formula & space group & theory & ΔE$_f$ [eV per atom] \\
\hline
aluminum yttrium tungsten oxide (AlYWO$_6$) & P4$_2$nm, no. 102 & ML-DFT-r2SCAN & -3.03 \\
calcium palladium silicide (Ca$_6$PdSi$_2$) & P$\bar{6}$2m, no. 189 & ML-DFT-r2SCAN & -0.44 \\
(NH$_4$)$_2$Be$_2$AlF$_8$·6H$_2$O & P2$_1$/c, no. 14 & ML-r2SCAN+U+rVV10 & -1.67 \\
intermetallic ThPd & Cmcm, no. 63 & ML-r2SCAN+rVV10 & -0.77 \\
Ca$_8$Zr$_{16}$NbAl$_{16}$Mo$_7$ & P4/mmm, no. 123 & ML-DFT-PBEsol & -0.27 \\
PdTeS$_4$ & C2/m, no. 12 & ML-r2SCAN+rVV10 & -0.08 \\
yttrium tantalum oxide (YTa$_3$O$_9$) & P$\bar{3}$m1, no. 164 & ML-DFT-r2SCAN & -3.18 \\
tantalum nickel selenide (TaNi$_2$Se$_4$) & I$\bar{4}$m2, no. 119 & ML-r2SCAN+rVV10 & -0.52 \\
intermetallic MnMo$_6$Ga & C2/m, no. 12 & ML-DFT-r2SCAN & -0.01 \\
V$_9$AlGeTe & Pmm2, no. 25 & ML-DFT-r2SCAN & -0.25 \\
radium platinum oxide (RaPt$_2$O$_4$) & P2$_1$/m, no. 11 & ML-DFT-r2SCAN & -1.29 \\
Ca$_4$HgIBr$_7$ & P1, no. 1 & ML-r2SCAN+rVV10 & -2.02 \\